Learned estimates of DFT results (not simulated directly).

| crystal | space group | functional | electronic DOS at the Fermi energy [per eV per atom] |
|---|---|---|---|
| Fe5AlSi4 | P4/mmm | ML-r2SCAN | 0.202 |
| orthorhombic NbNiB3 | Cmmm, #65 | ML-r2SCAN | 0.364 |
| tetragonal NaCo2B2 | I4/mmm, #139 | ML-r2SCAN | 0.353 |
| Sr2Cu2Al | C2/c | ML-r2SCAN | 0.616 |
| rhombohedral Sc8P3NSe4 | R-3m, #166 | ML-r2SCAN | 0.417 |
| orthorhombic Sc3Cu6Ga5 | Immm, #71 | ML-r2SCAN | 0.485 |
| orthorhombic ordered BaIn0.5Ga1.5 | Fmmm, #69 | ML-r2SCAN | 0.549 |
| trigonal Al3Ag2Te6Pd9 | P3m1, #156 | ML-r2SCAN | 0.392 |
| CaAg4As2 | R-3m | ML-r2SCAN | 0.075 |
| Ti2Si | Cmcm | ML-r2SCAN | 0.613 |
| N2Ta5Ge5 | Cmcm | ML-r2SCAN | 0.310 |
| Hf4Sc9Zn2In3Co10 | Cc | ML-r2SCAN | 0.566 |
| orthorhombic Ni2CoSe4 | Imma, #74 | ML-r2SCAN | 0.427 |
| orthorhombic NiMn3Se4 | Pmm2, #25 | ML-r2SCAN | 0.332 |
| monoclinic SrTbMn2O5 | Cm, #8 | ML-r²SCAN+U | 0.0604 |
| hexagonal Co3Ni3Ir | P6_3/m, #176 | ML-r2SCAN | 0.87 |
| tetragonal Sc2RhIn8 | P4/mmm, #123 | ML-r2SCAN | 0.373 |
| tetragonal La2Au4Ga3Ge | P-4m2, #115 | ML-r2SCAN | 0.476 |
| Cu2Al3 | R-3m | ML-r2SCAN | 0.226 |
| tetragonal YPt7Si2 | I4/mmm, #139 | ML-r2SCAN | 0.256 |
| monoclinic Pm6Sb2Si3S | C2/m, #12 | ML-r²SCAN+rVV10 | 0.202 |
| rhombohedral La6Zn2AsN | R3, #146 | ML-r2SCAN | 0.518 |
| rhombohedral Ni4Al3Ge | R3, #146 | ML-r2SCAN | 0.249 |
| rhombohedral W2Be17 | R-3m, #166 | ML-r2SCAN | 0.185 |